Estimates, from a fitted model

Columns: ML-estimated mean atomic volume [Å³ per atom]; ML-estimated thermal conductivity λ [W/(m K)]; ML-estimated formation energy [eV per atom]
Ba3Ge2Sc6O16, 13.4 2.16 -3.37
cubic SiSe3O8 [Ia-3], 13.4 2.86 -1.39
monoclinic Al10H16NO [P2_1/c], 10.6 4.18 -0.31
Cs2GeB2O6, 16.2 2.04 -2.40
MnDySi3, 16.0 8.5 -0.54
ErFeO0.75S2.25, 18.0 2.02 -1.78
VTlTe3, 29 0.54 -0.33
Co2NiO10, 13.6 4.98 -0.60
CuBiTa2Se6, 23 1.14 -0.65
Mg0.962Ga0.0588Al0.0392Si0.94O2.989, 10.2 7.0 -3.20
Tl4CrAg3S8, 24 0.428 -0.30
B6H5.7Na0.3NO6, 9.7 2.16 -1.46
Fe2ZrH4, 7.9 9.6 -0.28
SrLaTiFeS0.3O5.7, 12.5 2.04 -3.04
TlP2H8C2NO6, 10.8 0.92 -1.05
monoclinic GaH4Ba6O2F3 [P2_1/c], 20 1.10 -2.20
CsNa2, 61 20.1 0.01
CsK7Co2O6, 21 1.12 -1.42
Gd3NbO7, 13.6 0.99 -3.59
YAs2H6NS8, 18.0 1.13 -0.49
VN2O, 11.5 9.3 -0.97
CaO2Au2, 15.8 2.30 -1.30
W4NdNa5O16, 14.5 1.55 -2.45
Ca3Cl2O2, 18.3 4.42 -3.15
BiBS3, 21 1.12 -0.42
PdOsF6, 13.7 3.00 -1.66
Zr3Rb2Se6, 27 3.28 -1.62
W2LiMg4N7, 12.4 5.9 -0.92
MnIr0.43Pt2.57, 14.7 37.4 -0.32
Cd2Sr8H5S2O6, 17.5 1.72 -1.99
Fe4ScB, 12.0 18.6 -0.30
CoLiP, 12.9 15.7 -0.69